Estimated by a model fitted to DFT

monoclinic HfO2, lithium on the hafnium site next to tin at a hafnium site by ML-HSE06 (remark: shallow levels aren't counted) => thermodynamic +1/0 level above the valence band 0.66 eV
alpha-GaN, nearest-neighbour pair of Ag on the Ga sublattice and the N_i defect by ML-predicted HSE06 (remark: shallow levels aren't counted) => E(0/-1) − E_VBM 1.6 eV
low quartz (SiO2), Ca on Si's site next to interstitial Li by ML-estimated HSE06 (remark: shallow levels aren't counted) => transition level above valence band (+1/0) 1.46 eV
rutile GeO2 in P42/mnm, nearest-neighbor pair of a Ni interstitial and an O vacancy by ML-estimated HSE06 (remark: shallow levels aren't counted) => transition level above valence band (+1/0) 3.2 eV
diamond (C), Zr on the C sublattice adjacent to an interstitial C atom by ML-predicted HSE06 (remark: shallow levels aren't counted) => thermodynamic charge transition level (+2/+1) from the valence band 1.11 eV
zinc-blende ZnSe, Si on the Zn site next to a Se vacancy by ML-predicted HSE06 (remark: shallow levels aren't counted) => ε(+2/0) referenced to the valence band edge 1.46 eV
2H-MoS2 in P63/mmc, Br on S's site next to C on S's site by estimated HSE06 (remark: shallow levels aren't counted) => 0/-1 ionization level above the VBM 0.92 eV
rutile SnO2, single Se atom replacing O adjacent to a single Zn atom replacing Sn by ML-HSE06 (remark: shallow levels aren't counted) => 0/-1 ionization level above the VBM 2.06 eV
zinc-blende GaP, nearest-neighbor pair of a Zn_Ga substitution and manganese substituting for gallium by ML-estimated HSE06 (remark: shallow levels aren't counted) => 0/-1 level, VBM-referenced 0.1 eV
wurtzite ZnO in P63mc, Ga substituting for O in the first coordination shell of Ca on the Zn sublattice by estimated HSE06 (remark: shallow levels aren't counted) => +4/+3 ionization level above the VBM 0 eV
m-ZrO2, Ag on Zr's site next to Si on O's site by surrogate HSE06 (remark: shallow levels aren't counted) => ε(-1/-3) − E_V 3.7 eV
HfZrO4 in Pc, complex of In in place of one Zr atom and substitutional W on the Zr sublattice, an ordered alloy by ML-estimated HSE06 (remark: shallow levels aren't counted) => transition level above valence band (-2/-4) 5.16 eV